{"formula": "cubic Bi4Si3O12(110)/monoclinic Ag2SiS3(001) junction", "xc": "ML-r2SCAN+rVV10 with HSE06 band edges", "VBO (film relative to the substrate) [eV]": -1.53}
{"formula": "P21/c LaVO4(010) on I41/a SrMoO4(001)", "xc": "ML-r2SCAN+rVV10 with HSE06 band edges", "VBO (film relative to the substrate) [eV]": 0.13}
{"formula": "tetragonal BaSrTi2O6(110) [perovskite (100)]/orthorhombic AlInN2(100) [wurtzite (11-20)] junction", "xc": "ML-r2SCAN+rVV10 with HSE06 band edges", "VBO (film relative to the substrate) [eV]": -1.22}
{"formula": "trigonal PtS2(0001)/β-Mg2Si(111) junction", "xc": "ML-r2SCAN+rVV10 with HSE06 band edges", "VBO (film relative to the substrate) [eV]": -0.60}
{"formula": "rhombohedral AlF3(10-14)/orthorhombic Rh2O3(100) junction", "xc": "ML-r2SCAN+rVV10 with HSE06 band edges", "VBO (film relative to the substrate) [eV]": -4.68}
{"formula": "tetragonal FeF2(101)/tetragonal LaCuOSe(101) junction", "xc": "ML-r2SCAN+rVV10 with HSE06 band edges", "VBO (film relative to the substrate) [eV]": -0.74}
{"formula": "InSe(0001) (P-6m2)/cubic Si(100) junction, fit 2", "xc": "ML-r2SCAN+rVV10 with HSE06 band edges", "VBO (film relative to the substrate) [eV]": 0.03}
{"formula": "trigonal MgBe2N2(0001)/orthorhombic BaI2(001) junction", "xc": "ML-r2SCAN+rVV10 with HSE06 band edges", "VBO (film relative to the substrate) [eV]": 0.63}
{"formula": "cubic RbBr(100)/tetragonal AgIn5Se8(001) junction", "xc": "ML-r2SCAN+rVV10 with HSE06 band edges", "VBO (film relative to the substrate) [eV]": -0.93}
{"formula": "orthorhombic FeSe2(001)/ZrO2(101) (P42/mnm) junction", "xc": "ML-r2SCAN+rVV10 with HSE06 band edges", "VBO (film relative to the substrate) [eV]": 2.64}
{"formula": "tetragonal BiOF(001)/tetragonal CuInSe2(110) junction", "xc": "ML-r2SCAN+rVV10 with HSE06 band edges", "VBO (film relative to the substrate) [eV]": -2.98}
{"formula": "PbFCl-type LaSF(101)/tetragonal ZnSiAs2(110) junction", "xc": "ML-r2SCAN+rVV10 with HSE06 band edges", "VBO (film relative to the substrate) [eV]": -2.05}
{"formula": "Fm-3m MgO(100) on I41/amd ScVO4(110)", "xc": "ML-r2SCAN+rVV10 with HSE06 band edges", "VBO (film relative to the substrate) [eV]": 1.65}
{"formula": "P4/nmm LaOF(101) on P-3m1 MgCl2(0001)", "xc": "ML-r2SCAN+rVV10 with HSE06 band edges", "VBO (film relative to the substrate) [eV]": 2.58}
{"formula": "cubic SrF2(111)/rhombohedral FeBO3(0001) junction", "xc": "ML-r2SCAN+rVV10 with HSE06 band edges", "VBO (film relative to the substrate) [eV]": -1.19}
{"formula": "trigonal Pr2O2Se(0001)/orthorhombic La2TiO5(001) junction", "xc": "ML-r2SCAN+rVV10 with HSE06 band edges", "remark": "4f levels left out", "VBO (film relative to the substrate) [eV]": 2.07}
{"formula": "tetragonal InGaAs2(112) [zincblende (110)]/cubic Rb2PbCl6(110) junction", "xc": "ML-r2SCAN+rVV10 with HSE06 band edges", "VBO (film relative to the substrate) [eV]": 2.21}
{"formula": "R-3 MgTiO3(0001) on I41/a CaWO4(112)", "xc": "ML-r2SCAN+rVV10 with HSE06 band edges", "VBO (film relative to the substrate) [eV]": 0.86}
{"formula": "hexagonal CrSi2(10-10)/tetragonal CuInSe2(110) junction", "xc": "ML-r2SCAN+rVV10 with HSE06 band edges", "VBO (film relative to the substrate) [eV]": 0.43}
{"formula": "Fm-3m Rb2Se(111) on F-43m BAs(111)B", "xc": "ML-r2SCAN+rVV10 with HSE06 band edges", "VBO (film relative to the substrate) [eV]": -1.05}
{"formula": "B1 KF(100)/orthorhombic Si2N2O(010) junction", "xc": "ML-r2SCAN+rVV10 with HSE06 band edges", "VBO (film relative to the substrate) [eV]": -2.88}
{"formula": "Fm-3m AgBr(100) on F-43m BAs(110)", "xc": "ML-r2SCAN+rVV10 with HSE06 band edges", "VBO (film relative to the substrate) [eV]": -0.92}
{"formula": "half-Heusler YNiSb(110)/NaAgO(101) (I4/mmm) junction", "xc": "ML-r2SCAN+rVV10 with HSE06 band edges", "VBO (film relative to the substrate) [eV]": 2.13}
{"formula": "spinel ZnCr2O4(110)/hexagonal CdSe(10-10) junction", "xc": "ML-r2SCAN+rVV10 with HSE06 band edges", "VBO (film relative to the substrate) [eV]": -0.92}